tetragonal ThOSe (P4/nmm, tetragonal), missing O atom (V_O) by ML-HSE06 (remark: further charges may be stable) => donor level (1+/0) above Ev 1.41 eV
orthorhombic BaPd2Si (Pmmn, orthorhombic) by ML-r2SCAN => plasma energy ħω_p 4.08 eV
a-SiO2/a-HfO2 interface with Be–Sm oxide interlayer (cation ratio 75:25) by ML-r2SCAN (remark: a learned potential made the glass; this method failed a lab check; the HfO2 is largely crystalline) => threshold voltage shift -0.114 V
Nd0.8Nb0.2O1.7 deposited on GaN by ML-r2SCAN with hybrid band edges (remark: a learned potential made the glass; this method failed a lab check; 4f levels left out) => conduction band offset (Nd0.8Nb0.2O1.7 relative to GaN) 1.46 eV
a-SiO2/a-HfO2 interface with Na–Po oxide interlayer (cation ratio 75:25) by ML-r2SCAN (remark: a learned potential made the glass; this method failed a lab check; the HfO2 is largely crystalline) => threshold voltage shift -1.485 V
orthorhombic Na2PdP (Cmcm, orthorhombic), (130) slab by ML-r2SCAN+rVV10 => work function Φ 3.36 eV
α-FeSi2 on 6H-SiC(0001) by ML-r2SCAN => specific interface energy γi 1.51 J/m^2
Ni26Sr8N9 (Amm2), (001) surface by ML-RPBE => CO adsorption energy (RPBE) -1.31 eV
Si0.62Al0.15Ge0.13Ca0.1O1.825 glass by ML-r2SCAN (remark: a learned potential made the glass) => low-frequency dielectric constant 5.41
BaTi2O5(10-1) (C2)/PbTe(100) (Fm-3m) junction by ML-r2SCAN+rVV10 with HSE06 band edges => valence band offset of BaTi2O5 with respect to PbTe -2.70 eV
amorphous Ni49Co43Cu8 by ML-r2SCAN (remark: a learned potential made the glass) => E_form 0.11 eV/atom
monoclinic Co2GaGe (P2_1, monoclinic), (10-2) slab by ML-RPBE => RPBE-calculated hydrogen adsorption energy ΔE_H* -0.25 eV
amorphous Ge53Te47 oxide by ML-r2SCAN+rVV10 (remark: a learned potential made the glass) => density ρ 4.85 g/cm3
orthorhombic CsCoF3 (Cmcm, orthorhombic) by ML-r2SCAN+U => estimated band gap 3.85 eV
Y0.46Si0.37Al0.17O1.685 glass by ML-r2SCAN+rVV10 (remark: a learned potential made the glass) => density ρ 3.92 g/cm3
monoclinic ScAs4C2O4 (P2/m, monoclinic) by ML-r2SCAN => estimated band gap 0.36 eV
B0.72K0.17Si0.11O1.385 glass by ML-r2SCAN (remark: a learned potential made the glass) => low-frequency dielectric constant 4.82
La0.5Y0.5LuO3/SrSnO3 on NdScO3(001) by an ML model of a dielectric-dependent hybrid + spin-orbit coupling (remark: this method failed a lab check) => valence band offset of La0.5Y0.5LuO3 with respect to SrSnO3 1.23 eV
monolayer phosphorene on PdTe2 by ML-r2SCAN+rVV10 => work of adhesion W_adh for rigid separation 0.33 J/m^2
monolayer WSi2N4 on Ru(10-11) by ML-r2SCAN+rVV10 with HSE06 band edges (remark: this method failed a lab check) => electron injection barrier 0.61 eV
β-In0.5Al1.5O3/β-Al0.5In0.25Ga1.25O3 heterojunction (substrate: β-AlIn0.25Ga0.75O3(−201)) by an ML model of a dielectric-dependent hybrid + spin-orbit coupling (remark: this method failed a lab check) => valence band offset of β-Al1.5In0.5O3 with respect to β-Al0.5In0.25Ga1.25O3 -0.20 eV
a-SiO2/a-HfO2 interface with B–Dy oxide interlayer (cation ratio 75:25) by ML-r2SCAN (remark: a learned potential made the glass; this method failed a lab check; the HfO2 is largely crystalline) => threshold voltage shift -0.230 V
In0.77Ga0.23O1.5 glass by ML-r2SCAN+rVV10 (remark: a learned potential made the glass) => density ρ 6.57 g/cm3
Ga3CrS6 (R3) by ML-r2SCAN => electron effective mass m* 1.37 m0